Machine-learning estimates, not calculations

compound & functional & remark & work of separation [J m⁻²] \\
\hline
RhSi(100) (P2$_{1}$3) grown on ZrC(100) (Fm-3m) & ML-estimated r2SCAN+rVV10 & - & 3 \\
Amm2 KNbO3(100) on I4/mcm RbN3(112) & ML-estimated r2SCAN+rVV10 & - & 0.5 \\
I4/mcm Ta2Ni(110) on R-3 ZnTiO3(0001) & ML-estimated r2SCAN+rVV10 & this method failed a lab check: work of separation & 3.6 \\
C2/m TaAs2(20-1) on C2/m ZnV2O6(001) & ML-estimated r2SCAN+rVV10 & this method failed a lab check: work of separation & 0.7 \\
NdPt$_{2}$(100) (Fd-3m) grown on Cu$_{3}$NbS$_{4}$(100) (P-43m) & ML-estimated r2SCAN+rVV10 & this method failed a lab check: work of separation & 1.8 \\
R-3 CaPdF6(01-12) on Pnma BaBr2(001) & ML-estimated r2SCAN+rVV10 & - & 0.4 \\
Pt(111) deposited on Pd$_{2}$Si(11−21) (Fe2P structure) & ML-estimated r2SCAN+rVV10 & this method has passed no lab check, and failed one on pairs that react & 3.9 \\
CoAl(110) deposited on Mg-terminated KMgF$_{3}$(001) (cubic perovskite structure) & ML-estimated r2SCAN+rVV10 & this method failed a lab check: a work of adhesion's change between two substrates & 0.5 \\
FeCo(110) (Pm-3m) grown on Co$_{2}$FeAl(100) (Fm-3m) & ML-estimated r2SCAN+rVV10 & - & 4.4 \\
ZrGe$_{2}$(001) (Cmcm) grown on Ag(110) (Fm-3m) & ML-estimated r2SCAN+rVV10 & - & 1.7 \\
Nb$_{3}$Sn(110) (Pm-3n) grown on ZnS(100) (F-43m) & ML-estimated r2SCAN+rVV10 & this method failed a lab check: work of separation & 2.8 \\
Ta$_{2}$N(0001) (P-31m) grown on BeF$_{2}$(10-10) (P3$_{1}$21) & ML-estimated r2SCAN+rVV10 & this method failed a lab check: work of separation & 1.3 \\
TiAlN$_{2}$(001) (P4/mmm) [rock salt (100)] grown on Ti$_{5}$Si$_{3}$(10-10) (P6$_{3}$/mcm) & ML-estimated r2SCAN+rVV10 & - & 3.5 \\
Ca(100) (Fm-3m) grown on InN(10-10) (P6$_{3}$mc) & ML-estimated r2SCAN+rVV10 & this method failed a lab check: work of separation & 2.1 \\
Sc$_{3}$InN(110) (Pm-3m) grown on Pd$_{3}$S(001) (Cmcm) & ML-estimated r2SCAN+rVV10 & - & 3.9 \\
HoMg(110) (Pm-3m) grown on TiAl$_{3}$(112) (I4/mmm) & ML-estimated r2SCAN+rVV10 & - & 2.3 \\
Ag$_{3}$Sn(001) (Pmmn) grown on Nb$_{3}$B$_{2}$(100) (P4/mbm) & ML-estimated r2SCAN+rVV10 & - & 2.8 \\
CuGaS$_{2}$(101) (I-42d) grown on AlP(110) (F-43m) & ML-estimated r2SCAN+rVV10 & - & 0.9 \\
Al(111) deposited on NiGe(111) (MnP structure) & ML-estimated r2SCAN+rVV10 & this method has passed no lab check, and failed one on pairs that react & 2.1 \\
P63/mcm Hf5Al3N(0001) on Fm-3m PtIn2(111) & ML-estimated r2SCAN+rVV10 & - & 3.2 \\
Mg(0001) (P6$_{3}$/mmc) grown on V$_{3}$S(110) (I-42m) & ML-estimated r2SCAN+rVV10 & - & 1.8 \\
C2/m Pt3Si(11-1) on Fd-3m ZrMo2(111) & ML-estimated r2SCAN+rVV10 & - & 5.4 \\
SrIn$_{2}$P$_{2}$(0001) (P6$_{3}$/mmc) grown on SrBiO$_{3}$(011) (P2$_{1}$/c) & ML-estimated r2SCAN+rVV10 & - & 1.3 \\
CuAu(001) (P4/mmm) grown on AlInAs$_{2}$(100) (P-4m2) [zincblende (110)] & ML-estimated r2SCAN+rVV10 & this method failed a lab check: work of separation & 2.1 \\